Every entry in this file is a machine-learned estimate of what the listed functional would return, not a calculated or measured result. Some random noise has been added.

Method: surrogate r2SCAN; property: segregation energy; structure: the carbon-on-Si substitution placed at the BaSi-on-Si(001) interface (remark: an idealized interface); value: about -0.30 eV.
In the surrogate r2SCAN description of a single palladium interstitial located at the SiGe(110)/Al boundary (remark: an idealized interface), the dopant segregation energy (best interface site relative to the semiconductor interior, negative if the interface is preferred) is about -2.2 eV.
The entry for substitutional antimony on the Si site at the plane of contact between Cd and Si(110) (remark: an idealized interface) records the surrogate r2SCAN interface segregation energy as -1.34 eV.
For interstitial ruthenium at the interface that Ge(110) forms with Ru2Si (remark: an idealized interface), the surrogate r2SCAN interfacial segregation energy (energy at the preferred interface site, taking the semiconductor interior as zero) is -2.44 eV.
When interstitial ruthenium at the SiGe(110) face beneath a layer of ErZn12 (remark: an idealized interface) is treated with surrogate r2SCAN, the segregation energy (best interface site versus semiconductor bulk, negative values favour pile-up) is -2.3 eV.
For a substitutional phosphorus atom at the Si(001) face beneath a layer of Zr5Pb3 (relaxed from COD 1522609) (remark: an idealized interface), surrogate r2SCAN gives the dopant segregation energy as -1.2 eV.
The bulk-to-interface transfer energy (dopant energy at the best interface site minus that in the semiconductor) for the As_Ge substitutional defect at the boundary between Ge(001) and a film of Gd3Si5 (remark: an idealized interface), according to surrogate r2SCAN, is -1.7 eV.
At the surrogate r2SCAN level, the segregation energy per dopant atom for a substitutional phosphorus atom at the junction of C49-TiSi2 and SiGe(001) (remark: an idealized interface) is -1.76 eV.
Density functional theory with surrogate r2SCAN puts the segregation energy (energy change on moving the dopant from inside the semiconductor to its most stable interface site) for an extra gold atom between lattice sites at the interface that SiGe(001) forms with HfGe (remark: an idealized interface) at -3.2 eV.
Applied to the IrSi/SiGe(001) heterointerface hosting an interstitial manganese atom (remark: an idealized interface), surrogate r2SCAN gives the segregation energy (energy change on moving the dopant from inside the semiconductor to its most stable interface site) as about -1.7 eV.
